Estimated by a model fitted to DFT

Calculations on Hf2S(0001) on Bi2Te3(0001) with ML-predicted r²SCAN+rVV10 (remark: this method failed a lab check: work of separation) yield a work of interfacial separation of 1.85 J/m^2.

Calculations on Nb2C(011) on MnIr(112) with ML-predicted r²SCAN+rVV10 yield a work of interfacial separation of 3.46 J/m^2.

Calculations on ZrMo2O8(11-1) on Ta2O5(111) with ML-predicted r²SCAN+rVV10 yield a work of interfacial separation of 1.22 J/m^2.

With ML-predicted r²SCAN+rVV10, we obtain for MnPt(001) on CoSi(100) a work of interfacial separation of 3.68 J/m^2.

Calculations on Hf3Si2(110) on BaTe(100) with ML-predicted r²SCAN+rVV10 (remark: this method failed a lab check: work of separation) yield a work of interfacial separation of 1.15 J/m^2.

With ML-predicted r²SCAN+rVV10, we obtain for MoB(001) on RbCl(100) (remark: this method failed a lab check: work of separation) a work of interfacial separation of 0.43 J/m^2.

Calculations on Rh(111) on FePt(001) with ML-predicted r²SCAN+rVV10 yield a work of interfacial separation of 5.11 J/m^2.

With ML-predicted r²SCAN+rVV10, we obtain for I4/mmm K2UO4(001) on P-3m1 Li2CeN2(0001) a work of interfacial separation of 0.72 J/m^2.

Calculations on R-3m KErTe2(10-11) on Pnma AlO2H(100) with ML-predicted r²SCAN+rVV10 yield a work of interfacial separation of 0.35 J/m^2.

Calculations on BaAg5(10-10) on NbRu(101) with ML-predicted r²SCAN+rVV10 yield a work of interfacial separation of 2.68 J/m^2.

Calculations on Si3Ge(112) [diamond structure (110)] on LaAsTe(001) with ML-predicted r²SCAN+rVV10 yield a work of interfacial separation of 1.16 J/m^2.

Calculations on Au2O3(100) on MgBr2(0001) with ML-predicted r²SCAN+rVV10 yield a work of interfacial separation of 0.31 J/m^2.

With ML-predicted r²SCAN+rVV10, we obtain for CaAg(111) on Cr5B3(112) a work of interfacial separation of 2.55 J/m^2.

With ML-predicted r²SCAN+rVV10, we obtain for Nb2B3(010) on cubic GaN(110) (remark: this method failed a lab check: work of separation) a work of interfacial separation of 3.44 J/m^2.

With ML-predicted r²SCAN+rVV10, we obtain for CoGa3(100) on TiRu(100) a work of interfacial separation of 4.38 J/m^2.

With ML-predicted r²SCAN+rVV10, we obtain for R-3m Ca2PI(0001) on P213 FeSi(100) a work of interfacial separation of 0.51 J/m^2.

Calculations on YSb(100) on Pb(100) with ML-predicted r²SCAN+rVV10 yield a work of interfacial separation of 0.71 J/m^2.

Calculations on NbTe2(20-1) on Cu2WS4(001) with ML-predicted r²SCAN+rVV10 (remark: this method failed a lab check: work of separation) yield a work of interfacial separation of 0.25 J/m^2.

Calculations on V(111) on GaGeTe(0001) with ML-predicted r²SCAN+rVV10 (remark: this method failed a lab check: work of separation) yield a work of interfacial separation of 1.81 J/m^2.

Calculations on V3B2(110) on Au(100) with ML-predicted r²SCAN+rVV10 yield a work of interfacial separation of 4.36 J/m^2.

Calculations on Bi2Al4O9(100) on Sb2Se3(100) with ML-predicted r²SCAN+rVV10 yield a work of interfacial separation of 0.34 J/m^2.

Calculations on Pm-3m CoAl(110) on Cmcm DyCl3(001) with ML-predicted r²SCAN+rVV10 (remark: this method failed a lab check: work of separation) yield a work of interfacial separation of 0.56 J/m^2.

With ML-predicted r²SCAN+rVV10, we obtain for TiW(100) [bcc (100)] on NiSi2(110) a work of interfacial separation of 3.86 J/m^2.

With ML-predicted r²SCAN+rVV10, we obtain for NbAu2(10-10) on Cs2PtCl6(111) (remark: this method failed a lab check: work of separation) a work of interfacial separation of 1.61 J/m^2.

Calculations on a TiN(001)/Si-terminated Ti3SiC2(0001) stack with ML-predicted r²SCAN+rVV10 (remark: this method has passed no lab check, and failed one on pairs that react) yield a work of separation (WoS) of 1.8 J/m^2.

With ML-predicted r²SCAN+rVV10, we obtain for SrNbO3(010) on MgB4(001) (remark: this method failed a lab check: work of separation) a work of interfacial separation of 2.25 J/m^2.

With ML-predicted r²SCAN+rVV10, we obtain for a Cr(110)/graphite-type C(0001) stack (remark: this method failed its lab check) a work of separation (WoS) of 1.14 J/m^2.

Calculations on Fm-3m Mg2Si(111) on F-43m GaSb(111)B with ML-predicted r²SCAN+rVV10 yield a work of interfacial separation of 1.16 J/m^2.

Calculations on AuSn(10-11) on PtSb(10-11) with ML-predicted r²SCAN+rVV10 yield a work of interfacial separation of 2.25 J/m^2.

Calculations on Au(111) on YGe3(021) with ML-predicted r²SCAN+rVV10 yield a work of interfacial separation of 2.05 J/m^2.

Calculations on Fe3Al(110) on Au(100) with ML-predicted r²SCAN+rVV10 yield a work of interfacial separation of 3.57 J/m^2.

With ML-predicted r²SCAN+rVV10, we obtain for Sn(101) on BAs(111)B (remark: this method failed a lab check: work of separation) a work of interfacial separation of 1.64 J/m^2.